Q: What does ML-r2SCAN+U give for CaTh(AsO<sub>4</sub>)(PO<sub>4</sub>) [I-4m2]?
A: The enthalpy of formation is -3.0 eV atom⁻¹.

Task: estimate the ML-DFT (r2SCAN) result for a Fe<sub>3</sub>Si/Si (001) stack, with interfacial Ba.
Answer: interfacial energy per unit area (γ<sub>int</sub>) 2.0 J m-2

Q: What does ML-hybrid DFT (HSE06) give for GaOCl [Pmmn]?
A: The estimated electronic band gap is 5.1 eV.

Q: What does ML-DFT (r2SCAN) give for a (100) slab of RaZr<sub>2</sub>O<sub>5</sub> [Pnma]?
A: The ionisation energy is 4.6 eV.

Q: What does ML-r2SCAN0 give for CuTe<sub>2</sub>Cl [Cmce] (remark: without LO-TO splitting)?
A: The maximum zone-center phonon frequency (no LO-TO splitting) is 245 1/cm.

Q: What does ML-r2SCAN with HSE06 band edges give for Ru2B3 on AlGaN2(0001) (remark: this method failed a lab check)?
A: The electron injection barrier is 2.1 eV.

Task: estimate the ML-DFT (r2SCAN) result for LiSrCaBa2AlN4 [P21/m].
Answer: ε<sub>elec</sub> from r2SCAN 6.0

Task: estimate the ML model of a dielectric-dependent hybrid + SOC result for the LaAl<sub>x</sub>Sc<sub>1−x</sub>O<sub>3</sub> (x = 0.25)/Ba<sub>x</sub>Sr<sub>1−x</sub>TiO<sub>3</sub> (x = 0.5) interface on a (001) Ba<sub>0.5</sub>Ca<sub>0.5</sub>Zr<sub>0.5</sub>Hf<sub>0.5</sub>O<sub>3</sub> substrate (remark: this method failed a lab check).
Answer: valence band offset E<sub>v</sub>(LaAl<sub>0.25</sub>Sc<sub>0.75</sub>O<sub>3</sub>) − E<sub>v</sub>(Ba<sub>0.5</sub>Sr<sub>0.5</sub>TiO<sub>3</sub>) -0.4 eV

Q: What does ML-DFT (r2SCAN) give for crystalline Hf<sub>3</sub>Bi deposited on a-ZrO<sub>2</sub>, with 4.5 interfacial O atoms per nm² (remark: a learned potential made the glass; this method failed a lab check)?
A: The effective metal work function is 3.5 eV.

Q: What does ML-DFT (r2SCAN) give for the (10-11) surface of Ca2Zn6Ga [P-3m1]?
A: The electron work function is 3.2 eV.

Task: estimate the ML-DFT (r2SCAN) result for ordered Cs<sub>0.5</sub>Rb<sub>0.125</sub>K<sub>0.375</sub>F [R-3m].
Answer: electron effective mass m* 0.5 m₀

Q: What does ML-r2SCAN+rVV10 give for Sb<sub>2</sub>TeSe<sub>2</sub> (2L) (remark: this method failed a lab check)?
A: The work of separation is 0.31 J m-2.

Q: What does ML-DFT (r2SCAN) give for a PtPb<sub>4</sub>/AlGaN<sub>2</sub> (000-1) stack?
A: The interfacial energy per unit area (γ<sub>int</sub>) is 2.0 J m-2.

Task: estimate the ML-r2SCAN and r2SCAN+rVV10 result for Cs<sub>2</sub>Zn<sub>3</sub>Br<sub>8</sub> [Cm].
Answer: static ε<sub>r</sub> 6.2

Task: estimate the ML-r2SCAN+rVV10 result for amorphous 93.3HfO<sub>2</sub>-3.6Al<sub>2</sub>O<sub>3</sub>-3.1ZrO<sub>2</sub> (mol%) (remark: a learned potential made the glass).
Answer: ΔE<sub>form</sub> -3.7 eV atom⁻¹

Task: estimate the ML-DFT (r2SCAN) result for amorphous Ti53Zr47 oxide (remark: a learned potential made the glass).
Answer: zero-frequency dielectric constant 27

Task: estimate the ML-DFT (r2SCAN) result for HfCr deposited on a-Al<sub>2</sub>O<sub>3</sub> (remark: a learned potential made the glass; this method failed a lab check).
Answer: effective metal work function 3.6 eV

Q: What does ML-r2SCAN with HSE06 band edges give for the O<sub>i</sub> defect in K<sub>2</sub>Y<sub>2</sub>B<sub>2</sub>P<sub>4</sub>O<sub>16</sub>(OH)<sub>2</sub> [P-1] (in the growth that favours it most) (remark: further charges may be stable)?
A: The defect formation enthalpy with the Fermi energy at midgap is 2.4 eV.

Q: What does ML-DFT (r2SCAN) give for a-Ga<sub>9</sub>Se<sub>76</sub>Te<sub>15</sub> (remark: a learned potential made the glass)?
A: The zero-frequency dielectric constant is 14.

Q: What does ML-DFT (r2SCAN) give for the neutral Vac<sub>Cu</sub> defect in CaCuP<sub>2</sub>O<sub>7</sub> [P2<sub>1</sub>/c] (Cu-rich)?
A: The formation enthalpy is 4.0 eV.

Q: What does ML-r2SCAN+rVV10 give for fcc Pt (100)/hexagonal Ti (10-10), lattice match 3 (remark: this method failed a lab check)?
A: The work of separation is 6.7 J m-2.

Q: What does ML-r2SCAN+rVV10 give for amorphous Al73Si14Mn6Hf7 oxide (remark: a learned potential made the glass)?
A: The dens. is 3.8 g/cm³.

Task: estimate the ML-DFT (r2SCAN) result for ZrTi<sub>2</sub>Rh<sub>4</sub>Al [R3m].
Answer: intraband plasma frequency 3.2 eV

Q: What does ML-r2SCAN with HSE06 band edges give for the Zr<sub>Y</sub> defect in Y<sub>4</sub>TiO<sub>4</sub>Se<sub>4</sub> [C2/m] (in the growth that favours it most) (remark: further charges may be stable)?
A: The defect formation enthalpy with the Fermi energy at midgap is -0.5 eV.